Estimates, from a fitted model

# ML-estimated band gap E_g [electron volts]; ML-estimated Debye temperature Θ_D [kelvins]; ML-estimated formation enthalpy per atom [eV/atom]; ML-estimated mean atomic volume [Å³/atom]
MoS1.37Se0.63, 1.79, 297, -0.9, 18.44
CsTi2BiO6, 3.20, 339, -2.6, 14.06
Al0.2Ga0.52As0.48P0.8, 1.23, 361, -0.38, 20.0
Cs3Ta2AsTe11, 0.78, 125, -0.56, 37.0
CsTl0.756Rb0.084Cl3, 2.69, 129, -1.6, 32.4
Cd3AsSe4Br, 2.18, 171, -0.55, 26.9
TlNdS0.1Te1.9, 0.97, 153, -1.2, 34.5
Bi1.02Sb0.98Se3, 0.82, 169, -0.27, 27.5